These notes report only estimates from a machine-learned model of what the named methods would give, not calculations or measurements. Some random noise has been added.

The relaxed work of separation (cost per unit area of detaching the film, with the impurity on the more favourable face) that ML-r2SCAN assigns to the Ag(111)/orthorhombic perovskite-type LaGaO3(010) stack with 14.4 atoms/nm² of Mg between the layers (remark: not checked against measurements) is 1.51 J/m2.
With ML-r2SCAN, the relaxed work of adhesion for an interface holding an amount of H equivalent to 0.73 ML between Au(111) and rhenium trioxide-type ReO3(110) (remark: not checked against measurements) is about 0.1 J/m2.
For a system consisting of Nb(110) on La2O3(0001) (A-type sesquioxide structure) with 5.3e14 atoms/cm² of S where the two meet (remark: not checked against measurements), the ML-r2SCAN relaxed separation work (lower of the values for leaving the impurity on the film or on the substrate) is 0.30 J/m².
Next is an interface holding 4.6e14 H atoms per square centimetre between Au(111) and rock salt-type TiN(110) (remark: this method has passed no lab check, and failed one on pairs that react), where ML-r2SCAN+rVV10 puts the relaxed work of adhesion at about 1.8 J/m2.
Checked the ML-r2SCAN relaxed interfacial work of separation for an overlayer of Sr(111) on N-ended ε-Fe2N-type Ta2N(-12-11) with 0.71 ML of S at the buried interface (remark: not checked against measurements) and got about 1.0 J/m².
